Values estimated by a neural network for possibly hypothetical materials (not calculations).

amorphous 68.4SiO$_{2}$-24.3Bi$_{2}$O$_{3}$-7.2B$_{2}$O$_{3}$ (mol%) was studied in ML-r2SCAN+rVV10 (remark: a learned potential made the glass), where its modulus of elasticity in tension equals 52.2 GPa.
Within ML-r2SCAN+rVV10, amorphous 37.7SnO$_{2}$-37.7SiO$_{2}$-14.3Ga$_{2}$O$_{3}$-10.3ZnO (mol%) (remark: a learned potential made the glass) is found to have a modulus of elasticity in tension of 93 GPa.
amorphous Al56Ge44 oxynitride with 27% N was studied in ML-r2SCAN+rVV10 (remark: a learned potential made the glass), where its modulus of elasticity in tension equals 139 GPa.
amorphous Pd65Zr35 oxide was studied in ML-r2SCAN+rVV10 (remark: a learned potential made the glass), where its modulus of elasticity in tension equals 91 GPa.
Within ML-r2SCAN+rVV10, amorphous 67.5SiO$_{2}$-23.8P$_{2}$O$_{5}$-8.6Ta$_{2}$O$_{5}$ (mol%) (remark: a learned potential made the glass) is found to have a modulus of elasticity in tension of 63 GPa.
Within ML-r2SCAN+rVV10, amorphous N$_{59}$Si$_{31}$H$_{10}$ (mass density 2.418 g cm⁻³) (remark: a learned potential made the glass) is found to have a modulus of elasticity in tension of 172 GPa.
Within ML-r2SCAN+rVV10, amorphous 31.6B$_{2}$O$_{3}$-48.7GeO$_{2}$-19.7ZrO$_{2}$ (mol%) (remark: a learned potential made the glass) is found to have a modulus of elasticity in tension of 46.6 GPa.
Within ML-DFT (r2SCAN), amorphous Fe$_{46}$Hf$_{18}$Si$_{36}$ (remark: a learned potential made the glass; the modulus is about 15% above a fully relaxed glass's) is found to have a modulus of elasticity in tension of 157 GPa.
amorphous B$_{0.62}$Si$_{0.29}$La$_{0.09}$O$_{1.116}$N$_{0.352}$ was studied in ML-r2SCAN+rVV10 (remark: a learned potential made the glass), where its modulus of elasticity in tension equals 64 GPa.
amorphous Sb56Al20Si15In9 oxide was studied in ML-r2SCAN+rVV10 (remark: a learned potential made the glass), where its modulus of elasticity in tension equals 89 GPa.
amorphous 83.1ZrO$_{2}$-9.3Nb$_{2}$O$_{5}$-7.7SiO$_{2}$ (mol%) was studied in ML-r2SCAN+rVV10 (remark: a learned potential made the glass), where its modulus of elasticity in tension equals 124 GPa.
amorphous Bi$_{19}$Sb$_{10}$Se$_{71}$ was studied in ML-r2SCAN+rVV10 (remark: a learned potential made the glass), where its modulus of elasticity in tension equals 19.2 GPa.
amorphous 80.9HfO$_{2}$-9.3Nb$_{2}$O$_{5}$-9.8SiO$_{2}$ (mol%) was studied in ML-r2SCAN+rVV10 (remark: a learned potential made the glass), where its modulus of elasticity in tension equals 128 GPa.
Within ML-r2SCAN+rVV10, amorphous Ta$_{0.66}$Ca$_{0.34}$O$_{1.189}$N$_{0.534}$ (remark: a learned potential made the glass) is found to have a modulus of elasticity in tension of 101 GPa.
Within ML-r2SCAN+rVV10, amorphous 83HfO$_{2}$-9.9Ga$_{2}$O$_{3}$-7Ta$_{2}$O$_{5}$ (mol%) (remark: a learned potential made the glass) is found to have a modulus of elasticity in tension of 139 GPa.
Within ML-r2SCAN+rVV10, amorphous Si$_{0.82}$Zr$_{0.18}$O$_{0.348}$N$_{1.101}$ (remark: a learned potential made the glass) is found to have a modulus of elasticity in tension of 190 GPa.